Estimated by a model fitted to DFT

[ML-estimated HSE06] C (Fd-3m), Hf atom occupying a C site next to Sn in place of one C atom: charge-conserving binding energy for Hf_C(0) + Sn_C(0) → Hf_C–Sn_C(0) = -1.4 eV
[surrogate HSE06] litharge-type SnO, Lu on Sn's site next to interstitial H: binding energy (Fermi level at the conduction band's bottom) = 0.48 eV
[surrogate HSE06] 2H-MoS2 (P63/mmc), Sr_Mo-Ta_Mo pair (remark: shallow levels aren't counted): location of ε(-2/-3) above the valence band edge = 1.24 eV
[ML-HSE06] wurtzite GaN (P63mc), nearest-neighbor pair of Te at a N site and B in place of one Ga atom (remark: shallow levels aren't counted): +2/+1 level, VBM-referenced = 0.35 eV
[ML-HSE06] orthorhombic Si2N2O, +1 state of Cl substituting N and migrating via a N vacancy: migration energy = 4.98 eV
[ML-predicted r2SCAN] zinc-blende GaSb, Br on interstitial sites with charge +1: energy barrier for diffusion (excluding formation) = 1.09 eV
[ML-estimated HSE06] corundum (Al2O3), Mg on Al's site next to interstitial Be (remark: shallow levels aren't counted): +1/-1 level relative to the VBM = 6.41 eV
[ML-HSE06] wurtzite AlN (P63mc), Se-on-N substitution in the first coordination shell of a single Mn atom replacing Al (remark: shallow levels aren't counted): ε(+2/+1) above the valence band maximum = 0.82 eV
[ML-predicted HSE06] 2H-WSe2, Nb substituting for W as a nearest neighbour of one As atom in place of a host Se atom: energy released by the reaction As_Se(-1) + Nb_W(-1) → As_Se–Nb_W(-2) = -0.71 eV
[ML-estimated HSE06] fluorite CaF2, S atom at an interstitial site, q = +2: migration barrier = 1.35 eV
[ML-estimated HSE06] monoclinic ZrO2 (P21/c), P_Zr substitutional defect in the first coordination shell of substitutional Hf on the Zr site: pair binding energy at total charge -1 = 0.02 eV
[ML-estimated HSE06] monoclinic HfO2, complex of the F-on-O substitution and a single Ni interstitial at nearest-neighbour separation (remark: shallow levels aren't counted): charge transition level (+1/0) below the conduction band minimum = 0.71 eV
[ML-predicted HSE06] wurtzite ZnO (P63mc), Al on Zn's site next to interstitial N: neutral complex dissociation energy = 1.77 eV
[ML-estimated HSE06] zinc-blende GaP, Sc substituting for Ga as a nearest neighbour of the V_Ga defect (remark: shallow levels aren't counted): position of the -1/-2 level above the VBM = 0.82 eV
[estimated HSE06] bixbyite In2O3 (Ia-3), Ba on In's site next to C on O's site (remark: shallow levels aren't counted): transition level below conduction band (+5/+3) = 0.64 eV
[estimated HSE06] α-quartz GeO2 (P3121), As_O-Be_Ge complex (remark: shallow levels aren't counted): position of the +4/+3 level above the VBM = 0.59 eV
[ML-estimated HSE06] zinc-blende GaAs, substitutional Cd on the Ga site directly beside Sn occupying one Ga site: binding energy for all-neutral constituents = 1.62 eV
[estimated HSE06] α-Ge, O at a site normally held by Ge next to Cu at an interstitial site (remark: shallow levels aren't counted): ε(0/-1) − E_V = 0.46 eV
[ML-hybrid DFT (HSE06)] Si-I, interstitial vanadium complexed with Al on a lattice site: binding energy (positive if they attract) (Al_Si(-1) + vanadium_i(+2) + h⁺ → Al_Si–vanadium_i(+2)) = 1.19 eV
[surrogate HSE06] InGaZnO4 (P2/m), B_In-Mn_Zn pair, an ordered alloy: binding energy (positive if they attract) (between neutral defects) = 0.12 eV
[surrogate HSE06] 4H-SiC, 1NN complex of Ti occupying one C site with the Au_Si substitutional defect: binding energy evaluated at mid-gap = 1.99 eV
[ML-predicted r2SCAN] YOF (R-3m), beryllium migration by the interstitial mechanism, rhombohedral, charge +2: migration barrier = 0.94 eV
[ML-predicted HSE06] bulk hexagonal BN, Cl_N-Zn_B pair: E_B (neutral) = 4.7 eV
[estimated HSE06] Cu2O (Pn-3m), Ba_int(+2), cuprite: hopping barrier for long-range diffusion = 0.52 eV
[surrogate HSE06] zinc-blende ZnS, Si on the S sublattice as a nearest neighbour of a single Mn atom replacing Zn: binding energy (positive if they attract) (Mn_Zn(+1) + Si_S(+1) → Mn_Zn–Si_S(+2)) = 0.77 eV
[estimated HSE06] α-quartz SiO2, arsenic substituting for oxygen paired with an extra, interstitial iron atom: binding energy evaluated at the conduction band's bottom = 0.64 eV
[ML-estimated HSE06] rutile TiO2, substitutional N on the O site immediately neighbouring one Re atom in place of a host Ti atom: association energy for N_O(-1) + Re_Ti(+2) → N_O–Re_Ti(+1) = 0.44 eV
[estimated HSE06] HfSiO4 (I41/amd), nearest-neighbour pair of a single Co interstitial and Sc substituting for Hf (remark: shallow levels aren't counted): E(0/-1) − E_VBM = 6 eV
[estimated r2SCAN] TiSi2 (Fddd), C_Ti with a neighbouring V_Ti, C54: hopping barrier for long-range diffusion = 3.47 eV
[ML-HSE06] HfZrO4 (Pc), Fe on Hf's site next to La on Zr's site, an ordered alloy: binding energy of the complex formed via Fe_Hf(0) + La_Zr(-1) → Fe_Hf–La_Zr(-1) = 0.45 eV
[surrogate HSE06] zinc-blende AlAs, first-neighbour pair formed by the Zr_Al substitutional defect and Cu at an interstitial site (remark: shallow levels aren't counted): transition level above valence band (+1/0) = 1.46 eV
[ML-predicted HSE06] rock-salt MgO, Fe substituting for Mg beside Ba replacing a Mg atom: energy lowering upon pairing, Ba_Mg(0) + Fe_Mg(0) → Ba_Mg–Fe_Mg(0) = 0.21 eV